Values estimated by a neural network for known or invented materials (not simulated directly).

ML-r²SCAN gives the (113) surface plane of RuCu₂Ga₇ (space group P4/mnc) a WF of 4.35 eV.